* non-crystalline Al-Si-Zr-O (cation ratio Al:Si:Zr = 38:35:27): ML-r²SCAN+rVV10 (remark: a learned potential made the glass) formation energy -3.22 eV/atom
* non-crystalline zirconium-cobalt-sulfur (47 at.% Zr, 28 at.% Co and 25 at.% S): ML-DFT-r2SCAN (remark: a learned potential made the glass) formation energy -0.79 eV/atom
* non-crystalline Si28.6Al12.2O26.6N32.6: ML-r²SCAN+rVV10 (remark: a learned potential made the glass) formation energy -1.91 eV/atom
* non-crystalline cobalt-niobium-silicon-boron (12 at.% Co, 8 at.% Nb, 40 at.% Si and 40 at.% B): ML-DFT-r2SCAN (remark: a learned potential made the glass) formation energy 0.09 eV/atom
* amorphous nickel-tungsten-germanium (56 at.% Ni, 31 at.% W and 13 at.% Ge): ML-DFT-r2SCAN (remark: a learned potential made the glass) formation energy 0.10 eV/atom
* non-crystalline germanium-phosphorus-tellurium (6 at.% Ge, 58 at.% P and 36 at.% Te): ML-r²SCAN+rVV10 (remark: a learned potential made the glass) formation energy 0.15 eV/atom
* amorphous La33Ta31Ti26Y10 oxide: ML-r²SCAN+rVV10 (remark: a learned potential made the glass) formation energy -3.48 eV/atom
* non-crystalline Hf-Al-Zr-Si-O (cation ratio Hf:Al:Zr:Si = 58:24:11:7): ML-r²SCAN+rVV10 (remark: a learned potential made the glass) formation energy -3.56 eV/atom
* non-crystalline Al-Hf-La-Si-O (cation ratio Al:Hf:La:Si = 58:23:10:9): ML-r²SCAN+rVV10 (remark: a learned potential made the glass) formation energy -3.39 eV/atom
* non-crystalline Ta-Al-Ge-O (cation ratio Ta:Al:Ge = 68:22:10): ML-r²SCAN+rVV10 (remark: a learned potential made the glass) formation energy -2.94 eV/atom
* non-crystalline B-Ge-Si-Zn-O (cation ratio B:Ge:Si:Zn = 38:28:20:14): ML-r²SCAN+rVV10 (remark: a learned potential made the glass) formation energy -2.25 eV/atom
* non-crystalline ITZO (Sn:In:Zn = 39:38:23): ML-r²SCAN+rVV10 (remark: a learned potential made the glass) formation energy -1.73 eV/atom
* non-crystalline Nb-Ca-P-O (cation ratio Nb:Ca:P = 55:36:9): ML-r²SCAN+rVV10 (remark: a learned potential made the glass) formation energy -3.04 eV/atom
* non-crystalline In-Al-W-O (cation ratio In:Al:W = 54:28:18): ML-r²SCAN+rVV10 (remark: a learned potential made the glass) formation energy -2.27 eV/atom
* non-crystalline Ca-doped Al2O3 (19 cation % Ca): ML-r²SCAN+rVV10 (remark: a learned potential made the glass) formation energy -3.27 eV/atom
* non-crystalline Hf20.8Zn13.4La12O15N38.7: ML-r²SCAN+rVV10 (remark: a learned potential made the glass) formation energy -1.92 eV/atom
* non-crystalline Hf34Mg3.2Ba3.2O29.8N29.8: ML-r²SCAN+rVV10 (remark: a learned potential made the glass) formation energy -2.63 eV/atom
* non-crystalline Al-Zn-Si-O (cation ratio Al:Zn:Si = 60:21:19): ML-r²SCAN+rVV10 (remark: a learned potential made the glass) formation energy -2.87 eV/atom
* non-crystalline aluminum-arsenic-sulfur (18 at.% Al, 34 at.% As and 48 at.% S): ML-r²SCAN+rVV10 (remark: a learned potential made the glass) formation energy -0.50 eV/atom
* non-crystalline (Si0.6Sn0.4)O2: ML-r²SCAN+rVV10 (remark: a learned potential made the glass) formation energy -2.42 eV/atom
* non-crystalline (Ge0.91Hf0.09)O2: ML-r²SCAN+rVV10 (remark: a learned potential made the glass) formation energy -1.88 eV/atom
* amorphous iron-cobalt-boron (40 at.% Fe, 35 at.% Co and 25 at.% B): ML-DFT-r2SCAN (remark: a learned potential made the glass) formation energy -0.01 eV/atom
* non-crystalline Ti-doped La2O3 (7 cation % Ti): ML-r²SCAN+rVV10 (remark: a learned potential made the glass) formation energy -3.67 eV/atom
* non-crystalline Ta24.4Hf9.9O35.5N30.2: ML-r²SCAN+rVV10 (remark: a learned potential made the glass) formation energy -2.35 eV/atom